# Surrogate-model predictions for possibly hypothetical materials (not simulated directly)

1. Ni3 O4 Zn1 (P4/mmm, No. 123): ML-r2SCAN+rVV10 conduction-band effective mass 0.36 m_e
2. Ga1 In1 Se2 Te1 (P2_1/m, No. 11): ML-r2SCAN conduction-band effective mass 0.30 m_e